This document contains no calculations or measurements, only machine-learned estimates of what each named method would give. Some random noise has been added.

Entry for the (Te_S + Sc_Mo) complex in molybdenite (moly disulfide) (P6_3/mmc): ML-hybrid DFT (HSE06) association energy (neutral defects, energy released on pairing) = 0.3 eV.
For the binding energy (positive if they attract) (between neutral defects) for an Al–Mg defect pair (Alᵢ–Mg(Ge)) in diamond-cubic Ge, the ML-hybrid DFT (HSE06) value is 1.8 eV.
Next is the Al (111)-on-MgF2 (110) (rutile structure) interface carrying chlorine at 0.17 monolayer coverage (remark: not checked against measurements), where ML-DFT (r2SCAN) puts the relaxed work of adhesion at 0.0 J/m^2.
For reference, the ML-DFT (r2SCAN) bulk-to-interface transfer energy (dopant energy at the best interface site minus that in the semiconductor) for the LaGe/Si (111) interface with aluminum on a host lattice site (remark: an idealized interface) is -0.6 eV.
At the ML-hybrid DFT (HSE06) level, the binding energy Eb (neutral defects, > 0 is attractive) for a vacancy of Si next to Se on Si's site in zinc-blende SiGe (F-43m, an ordered alloy) is 1.9 eV.
Using ML-hybrid DFT (HSE06), we find that the binding energy (positive if they attract) (between neutral defects) for F on O's site next to W on Ge's site in rutile GeO2 (P42/mnm) is 2.3 eV.
As for a monovacancy with one Zn substituted in its first shell in diamond-cubic Ge (Fd-3m) with the H_i defect attached (remark: all defects neutral), the binding energy of the added interstitial with ML-hybrid DFT (HSE06) comes out at about 2.1 eV.
ML-hybrid DFT (HSE06) puts the binding energy (positive if they attract) (between neutral defects) for Cu on Ge's site next to Sb on Ge's site in zinc-blende SiGe (F-43m, an ordered alloy) at 1.78 eV.
The ML-DFT (r2SCAN) functional places the relaxed separation work (lower of the values for leaving the impurity on the film or on the substrate) for Ti-terminated Ti5Si3 (0001) (Mn5Si3 structure) coated with Ag (111), with 1.0e15 atoms/cm² of carbon at the boundary (remark: not checked against measurements) at 1.1 J/m^2.
With ML-DFT (r2SCAN), the segregation energy (best interface site versus semiconductor bulk, negative values favour pile-up) for substitutional phosphorus at the interface that Si (111) forms with Ni2B (remark: an idealized interface) is -0.6 eV.
